Predictions of a model fitted to DFT for materials that may not exist (not calculations):

Compound & Symmetry & System & Method & Remark & Result \\
\hline
W$_{4}$Mo$_{3}$In$_{24}$S$_{14}$ & No. 143 & - & ML-HSE06+D3 & - & predicted bandgap energy 0.03 eV \\
ZrN(110) (rock salt structure) with a Li(110) overlayer & - & - & ML-r2SCAN+rVV10 & this method failed a lab check & interfacial work of separation 2.48 J/m2 \\
Al2NiSn3Au8 & P-1 & Sn and Al on each other's sites, charge: 0 & ML-r2SCAN & - & antisite pair formation energy (nearby sites) 0.23 eV \\
BaSi/AlGaSb$_{2}$(110) interface & - & - & ML-r2SCAN & - & interfacial energy σ -0.47 J/m2 \\
NbMn$_{2}$Pt$_{9}$ & No. 123 & Nb/Mn site exchange, charge: 0 & ML-r2SCAN & - & antisite pair formation energy (nearby sites) 0.10 eV \\
amorphous Ta$_{0.46}$Si$_{0.38}$Sc$_{0.16}$O$_{1.26}$N$_{0.593}$ & - & - & ML-HSE06 & a learned potential made the glass & predicted band gap including tail states 3.52 eV \\
C16H13BrN2In2 & P-1 & - & ML-r2SCAN+rVV10 & - & predicted bandgap energy 2.27 eV \\
PbLuBi3Ge3O13 & P63 & temperature: 300 & ML-r2SCAN & - & lattice contribution to the thermal conductivity at 300 K (directional average, single isotope per element, r2SCAN + BTE) 0.79 W m⁻¹ K⁻¹ \\
ZnTi$_{2}$VO$_{6}$ & No. 1 & - & ML-r2SCAN+U and HSE06 & - & optical dielectric constant 6.23 \\
CuAuF$_{5}$ & No. 15 & - & ML-HSE06 & - & predicted bandgap energy 3.59 eV \\
Sr$_{5}$V$_{4}$O$_{15}$ & No. 165 & - & ML-r2SCAN & - & optical dielectric constant 4.80 \\
Ca$_{3}$Hf$_{6}$Sn$_{2}$Rh$_{4}$ & No. 216 & - & ML-PBEsol & - & modulus of rigidity (G) 43.4 GPa \\
Y$_{4}$TiSb$_{5}$ & No. 164 & - & ML-r2SCAN & - & predicted bandgap energy 0.00 eV \\
Li2TiSe3 & C2/m & - & ML-r2SCAN+rVV10 & - & modulus of rigidity (G) 33.0 GPa \\
IrO2 on AlN(10-10) & - & - & ML-r2SCAN with HSE06 band edges & this method failed a lab check & Schottky barrier height for electrons 3.71 eV \\
Hf$_{2}$TiPb$_{2}$N$_{2}$O$_{5}$ & No. 12 & - & ML-r2SCAN & without LO-TO splitting & highest optical phonon frequency at Γ 797 cm⁻¹ \\